Machine-learning estimates, not calculations

Task: estimate the ML-estimated HSE06 result for Ga on Zr's site next to interstitial K in monoclinic ZrO2 (space group P21/c) (remark: shallow levels aren't counted).
Answer: transition level below conduction band (0/-2) 0.08 eV

Task: estimate the ML-predicted HSE06 result for the Ni-Ti pair (NiHf–TiHf) in baddeleyite-type HfO2 (remark: shallow levels aren't counted).
Answer: transition level below conduction band (-2/-3) 1.48 eV